At the ML-r2SCAN+U+rVV10 level, LaYO3 in Pm-3m shows a Young's modulus of 155 GPa.
According to ML-r2SCAN+rVV10, Lu4S7Sn in P21/m has a universal anisotropy index of 0.63.
According to ML-r2SCAN+rVV10 shifted to the HSE06 gap, AgCl6Cs2Lu in Fm-3m has a Abbe number of 43.0.
According to ML-r2SCAN+rVV10, TiW(100) [Fd-3m] [bcc (100)] covered by KTbS2(0001) [R-3m], lattice match 3 has a shortest distance across of 3.48 Å.
According to ML-r2SCAN, Cu2Ge2Y in I4/mmm has a Debye temperature of 378 K.
According to ML-r2SCAN+U, Br6CeKPb in P-31c has a net magnetic moment of 0.133 μB/atom.
According to ML-r2SCAN shifted to the HSE06 gap, Sm4AlSbSe3S6 in Cc has a Abbe number of 8.3.
At the ML-r2SCAN level, Sc3TaNb3BiO16 in P21/c (at 300 K) shows a lattice thermal conductivity of 2.12 W/(m K).
At the ML-r2SCAN level, Fe3NiRh4 in Cm shows a unscreened plasma energy of free electrons of 4.44 eV.
According to ML-r2SCAN, LaLiS2 in R-3m has a vibrational free energy (1000 K) of -386 meV/atom.
At the ML-r2SCAN level, O5Sr2ZnZr in Cmc21 shows an electron polaron binding of 163 meV.
At the ML-r2SCAN level, BaGe2 in Pnma shows a r2SCAN gap without the coupling of 0.86 eV.
According to ML-r2SCAN+rVV10, Ta5Zn2TeS13 in I4/mmm has a cohesive energy of 5.15 eV/atom.
According to ML-r2SCAN, Ag2BiO4Sc in P-3m1 has an ionic permittivity of 12.8.
At the ML-r2SCAN level, Ir3PtZr4 in P4/mmm shows a density of 13.2 g/cm³.
According to ML-r2SCAN+U shifted to the HSE06 gap, FeLi8Mn7O14 in P1 has a direct absorption at 589 nm of 1.0 per μm.